RbFe2O6(111) surface (space group #227) / ML-r2SCAN meta-GGA / E_surf 0.42 J/m^2
ordered Ag2Mg0.875Cd0.125GeO4(100) surface (space group #82) / ML-r2SCAN meta-GGA / E_surf 1.01 J/m^2
Pt4Zn3Al(001) surface (space group #139) / ML-r2SCAN meta-GGA / E_surf 1.75 J/m^2
FeMn2Bi12 (space group C2/c), (100) surface / ML-r2SCAN meta-GGA / E_surf 0.32 J/m^2